Learned estimates of DFT results for known or invented materials (not simulated directly):

Q: What does ML-r²SCAN give for the (12-31) surface of SrAuTl4 in P-6?
A: The surface energy per unit area is 0.41 J/m2.

Q: What does ML-r²SCAN give for amorphous Co84Nb9Al7 (remark: a learned potential made the glass)?
A: The formation energy per atom (E_form) is 0.05 eV/atom.